{"formula": "C30H48O", "sg": "P1, triclinic", "case": "(001) surface", "xc": "ML-r²SCAN+D4", "surface energy γ [J/m^2]": 0.08}
{"formula": "Al32BiAs31", "sg": "P-43m", "case": "(100) surface", "xc": "ML-r²SCAN+rVV10", "surface energy γ [J/m^2]": 1.25}